Estimated by a model fitted to DFT

Compound, Theory, Remark, Work of separation [J/m²]
Mg(0001) on TaN(11−20) (ε-TaN structure), ML-estimated r²SCAN+rVV10, "this method has passed no lab check, and failed one on pairs that react", 2.03
FeRh(100) deposited on PdSe2(001), ML-estimated r²SCAN+rVV10, this method failed a lab check: work of separation, 2.56
I4/mmm NbPd3(112) on Immm Li2PdO2(011), ML-estimated r²SCAN+rVV10, this method failed a lab check: work of separation, 1.77
AuZn(111) deposited on BeTe(110), ML-estimated r²SCAN+rVV10, this method failed a lab check: work of separation, 0.77
Pnma ZrPtGe(100) on Pnma MoO3(100), ML-estimated r²SCAN+rVV10, this method failed a lab check: work of separation, 3.75
InTe(100) deposited on MgTe(10-10), ML-estimated r²SCAN+rVV10, this method failed a lab check: work of separation, 0.44
Ni(111)/W-ended W2B(001) interface, ML-estimated r²SCAN+rVV10, "this method has passed no lab check, and failed one on pairs that react", 5.45
bcc W(110) deposited on Hf5Ge3(10-10), ML-estimated r²SCAN+rVV10, -, 5.23